Estimates, from a fitted model

# ML-estimated highest optical phonon frequency [cm⁻¹]; ML-estimated melting point [K]; ML-estimated bulk modulus K [gigapascals]
BaGeS3 449, 1200, 30.0
H2C3O2 3426, 400, 10.5
Sr2AgSi3 396, 1500, 62
EuPd2Pb2 160, 1200, 70
Cs2CoC2 1669, 1000, 25.5
Cs2Hf4O9 767, 2300, 117
NdO3Y 607, 2500, 149
MnNbBi4 193, 850, 53
Al3ClO9Sr5 817, 2000, 97
BaLi3Ge7N11 897, 1600, 132
Rb2PtN2 1079, 960, 32.8
TaB1.85Zn0.15 834, 2900, 289
SrPdO3 614, 1500, 127
BaLaFeCuO5 642, 1700, 108
VSe0.05Pb0.95O3 (P4mm) 888, 1500, 60
BaVHS4 1218, 980, 25.7
Ge0.7Pb0.3Te 145, 810, 34.2
Mn2ZrO6 738, 2000, 197
Pd7I2F12 455, 990, 58
Zn(BeAs)2 (P-3m1) 497, 1500, 76
NaRb2ErF6 482, 1300, 38.8
Eu2Si2O7 979, 1900, 129
Al3HoO16P4 1222, 1500, 78
DyNi3C 602, 1600, 157
Co2TeO3 607, 1400, 117
Be2Si 539, 1600, 105
CrF6 854, 260, 11.2
Ag3Se2 200, 960, 58
Y2Zn2SiO7 908, 1900, 146
GaO 635, 1600, 95
VAsO4 954, 1200, 59
HgS0.2Te0.8 252, 920, 47.7